Estimates, from a fitted model

For each compound: ML-estimated shear modulus [GPa]; ML-estimated total thermal conductivity [W/(m K)]
MnFe3Ge4 is 66 4.65
Nb2AlB is 120 39.5
NiMo is 110 36.2
SiAlNi6C4 is 69 15.1
Ce2GeSi is 36 2.34
Ti0.9In0.1 is 49 5.7
Ti2AlC0.51N0.49 is 120 31.3
Mg2GaTaO6 (I4/m) is 90 3.96
Sr0.92Zr7.59Ni4Sb4.41 is 59 5.4
Al0.24Si0.56Co6.32W0.88 is 90 11.9
Zn0.8Ga0.2 is 36 64
MoC is 240 130
HfK3Cu2F11 is 24 1.65
Ag2S0.94Se0.06 is 10 0.287
AlAs4C3 is 20 12.9
Nd5Fe2P6 is 47 2.18
La0.05Nd0.95Co4B is 59 16.4
BeAg2GeS4 is 25 0.83
BaPr0.05Al3.95O7 is 56 3.13
FeO6Si2Sr is 54 3.13
TiNb0.22VPt0.78 is 80 9.8
Al4C is 68 21.5
ZrPrOs is 32 7.6
CrPd3 is 64 27.4
PrNiPb4 is 22 15.5
TeI2 is 7.6 0.85
Ti3Si0.9Ge0.1C2 is 140 36.5
CaV2 is 26 15.9
NbFePt2 is 110 20.1
AgFeCl3 is 10 0.80
MgFe2 is 51 21.2
VC2 is 160 38.4